Approximate values from a learned model for real and hypothetical materials (not simulated directly)

With ML-HSE06 on a learned potential's paths, we obtain for germanium diffusion via vacancies in GeMgN$_4$W (R3, no. 146) (ion charge: 2, path: the easiest) a migration barrier of 1.9 eV.